ML estimates (not calculations).

Q: What does ML-r2SCAN+rVV10 with HSE06 band edges give for the tetragonal VNi3(001)/monoclinic ZrO2(11-1) contact (remark: this method failed a lab check)?
A: The n-type Schottky barrier height is 1.26 eV.